Source of all values: a machine-learned model estimating the named method's output, not calculations or measurements. Some random noise has been added.

Going by estimated HSE06, the pair binding energy for the first-neighbour pair formed by the N_Se substitutional defect and one S atom adsorbed on the sheet in monolayer WSe2 (remark: all defects neutral) should be 1.06 eV.
The estimated HSE06 result for the neutral complex binding energy of a single As atom replacing Si with an interstitial Cu atom as its nearest neighbour in SiGe, ordered as zinc blende (the real alloy is random) is about 0.19 eV.
The energy of segregation (dopant at the optimal interface site minus dopant in the semiconductor) obtained with estimated r2SCAN for one Ta atom in an interstitial position at the LaZn5/Ge(001) interface (remark: an idealized interface) is -2.49 eV.
For the Sb(0001)/rutile-type TiO2(110) junction incorporating 5.2 atoms of N per square nanometre (remark: this method failed a lab check: a work of adhesion's change between two substrates), the relaxed adhesion energy (work per area to split the interface, minimized over which surface keeps the impurity) expected from estimated r2SCAN+rVV10 is 0.4 J/m2.
Estimated total neutral-cluster binding energy for the MgZnV cluster in germanium (estimated HSE06): 2.59 eV.
Property: work of adhesion (energy per area to part the interface into relaxed surfaces, leaving the impurity where the energy is lower); system: a layer of In(101) on a substrate of Ti-ended Ti5Si3(0001) (Mn5Si3 structure) with 0.56 ML of C sandwiched between them (remark: not checked against measurements); estimated r2SCAN value: about 1.29 J/m².
Result for the interface between Sb(0001) and Re-ended rhenium diboride-type ReB2(0001) containing 3.4e14 atoms/cm² of C (remark: this method has passed no lab check, and failed one on pairs that react), estimated r2SCAN+rVV10 level, interfacial work of separation (both surfaces relaxed, impurity retained by the one that binds it more strongly): 1.3 J/m².
Within the estimated HSE06 approximation, the interstitial-to-cluster binding energy for the defect in silicon made by adding a single C interstitial to a vacancy whose nearest neighbours include two Sn (remark: all defects neutral) takes the value 5.1 eV.
According to estimated HSE06, the interstitial trapping energy for the Ag interstitial added to the vacancy-centred AsV cluster in silicon (remark: all defects neutral) equals 4.47 eV.
At the estimated HSE06 level, the incremental interstitial binding energy for a complex of one vacancy and four Be on adjoining lattice sites in silicon after capturing the Na interstitial (remark: all defects neutral) is 2.9 eV.
